The following values are all machine-learning estimates of the named functional's results, rather than calculations or measurements. Some random noise has been added.

Result for Ca(001) in contact with Ga2O3(100) (β-gallia structure) across an interface containing a sheet density of 9.1e14 O atoms per cm² (remark: this method failed a lab check: a work of adhesion's change between two substrates), estimated r2SCAN+rVV10 level, relaxed work of separation: 1.1 J/m2.
Density functional theory with estimated r2SCAN puts the relaxed work of separation for the Ni(111)/rhombohedral trifluoride-type AlF3(11-20) interface with Al at a coverage of 1/4 ML (remark: not checked against measurements) at 0.7 J/m².
Property: relaxed separation energy per unit area; system: a film of Ir(001) on Ni2Si(210) (Co2Si structure) with 1.4e15 H atoms per square centimetre at the interface (remark: not checked against measurements); estimated r2SCAN value: 2.0 J/m2.
With estimated r2SCAN+rVV10, the interfacial work of separation for the W(110)-on-Ni2Si(210) (Co2Si structure) interface carrying an amount of H equivalent to 0.89 ML (remark: this method has passed no lab check, and failed one on pairs that react) is 2.2 J/m2.
Estimated r2SCAN+rVV10 puts the relaxed separation energy per unit area for the Sn(100)-on-lithium niobate-type LiTaO3(10-10) interface carrying 5.7e14 atoms/cm² of O (remark: this method failed a lab check: a work of adhesion's change between two substrates) at 1.0 J/m2.
The estimated r2SCAN number for the relaxed work of adhesion of the Sn(100)-on-NbO(110) (niobium monoxide structure) interface carrying 0.44 ML of Zr (remark: not checked against measurements) is about 2.4 J/m2.
The relaxed work of adhesion for the Bi(0001)/Mo-ended MoB2(0001) (rhombohedral MoB2 structure) interface with 3.2 Mg atoms per square nanometre (remark: this method has passed no lab check, and failed one on pairs that react), according to estimated r2SCAN+rVV10, is 2.15 J/m2.
For the TiN(001)-on-N-ended tungsten carbide-type TaN(10-12) interface carrying B at 0.35 monolayer coverage (remark: not checked against measurements), estimated r2SCAN gives the separation energy per unit area (after relaxation, impurity kept on the side that minimizes the energy) as 1.08 J/m2.
What does estimated r2SCAN+rVV10 give for the interfacial work of separation of W(110) in contact with Co-ended CoSi(111) (FeSi structure) across an interface containing F impurities at 3.0e14 cm⁻² (remark: this method has passed no lab check, and failed one on pairs that react)? 3.0 J/m2.
We consider Pb(111) bonded to Ti-ended 211 MAX-type Ti2AlC(0001) with an amount of C equivalent to 3/4 ML in between (remark: not checked against measurements), for which the estimated r2SCAN relaxed adhesion energy (work per area to split the interface, minimized over which surface keeps the impurity) is about 1.4 J/m2.
Evaluating the relaxed work of separation (cost per unit area of detaching the film, with the impurity on the more favourable face) for rutile-type TiO2(110) coated with Sb(0001), with a sheet density of 7.3e14 O atoms per cm² at the boundary (remark: this method failed a lab check: a work of adhesion's change between two substrates) with estimated r2SCAN+rVV10 gives 1.4 J/m2.
Estimated r2SCAN+rVV10 predicts the relaxed separation work for NiAl(110) on TiO2-ended cubic perovskite-type SrTiO3(001) with 0.31 ML of C trapped beneath the film (remark: this method failed a lab check: a work of adhesion's change between two substrates) to be 1.40 J/m2.
In the estimated r2SCAN description of Zr(0001)/Hf-ended aluminium diboride-type HfB2(0001) with 3.4e14 atoms/cm² of O between film and substrate (remark: not checked against measurements), the relaxed work of separation (cost per unit area of detaching the film, with the impurity on the more favourable face) is 3.7 J/m².
With estimated r2SCAN+rVV10, the relaxed work of adhesion for the CuAu(101)-on-Co2Si-type Ni2Si(210) interface carrying 6.4e14 atoms/cm² of H (remark: this method has passed no lab check, and failed one on pairs that react) is 2.3 J/m².
The relaxed work of separation that estimated r2SCAN assigns to the Na(110)-on-CrB-type TaB(111) interface carrying an amount of S equivalent to 0.50 ML (remark: not checked against measurements) is 1.0 J/m².
We consider the Ga(010)-on-rutile-type MgF2(110) interface carrying 12.6 atoms/nm² of C (remark: not checked against measurements), for which the estimated r2SCAN work of separation (relaxed separated slabs minus the joined interface, per unit area, with the impurity on its preferred side) is 0.2 J/m².
